These calculated values have been blurred a little, so none is exact.

Approximate HSE06 predicts the binding energy (positive if they attract) (between neutral defects) for a substitutional P impurity at the Si site next to a substitutional Sb impurity at the Si site in zinc-blende Si0.5Ge0.5 (F-43m, ordered mixed crystal) (remark: P_Si(+1) can rearrange into a lower defect) to be -0.19 eV.
Turning to a substitutional F impurity at the O site next to a substitutional N impurity at the O site in quartz-type GeO2 (remark: F_O–N_O(0) has rearranged away from the named sites), the approximate HSE06 binding energy (positive if they attract) (between neutral defects) amounts to about 3.09 eV.
Applied to a substitutional C impurity at the Ga site next to a substitutional Fe impurity at the Ga site in GaN, approximate HSE06 gives the binding energy (positive if they attract) (between neutral defects) as about 1.05 eV.
Density functional theory with approximate HSE06 puts the binding energy (positive if they attract) (between neutral defects) for a substitutional Ge impurity at the Si site next to a substitutional Ti impurity at the Si site in 4H-SiC at about -0.22 eV.
Going by approximate HSE06, the binding energy (positive if they attract) (between neutral defects) for a substitutional As impurity at the Si site next to a C-on-Si antisite in 4H-SiC should be about -0.3 eV.
This section concerns a substitutional Ca impurity at the Y site next to a vacant O site in C-type Y2O3, whose binding energy (positive if they attract) (between neutral defects) in approximate HSE06 is about 4.15 eV.
The binding energy (positive if they attract) (between neutral defects) that approximate HSE06 assigns to a substitutional Ti impurity at the Mo site next to a vacant Mo site in 2H-MoS2 (P63/mmc) is 0.9 eV.
The binding energy (positive if they attract) (between neutral defects) for a substitutional B impurity at the Mg site next to a substitutional Na impurity at the Mg site in MgO, according to approximate HSE06, is about 6.74 eV.
Evaluating the binding energy (positive if they attract) (between neutral defects) for a substitutional B impurity at the Al site next to a substitutional Mg impurity at the Al site in AlN with approximate HSE06 gives about 0.24 eV.
